Properties predicted by machine learning for materials that may not exist

Q: What does ML-r2SCAN+rVV10 with HSE06 band edges give for the TiAl3(112)/B6P(01-12) interface (remark: this method failed a lab check)?
A: The p-SBH is 2.0 eV.

Task: estimate the ML-r2SCAN+rVV10 with HSE06 band edges result for the Ir2Si(010)/trigonal Gd2O3(0001) interface, fit 3 (remark: this method failed a lab check; 4f levels left out).
Answer: p-SBH 3.0 eV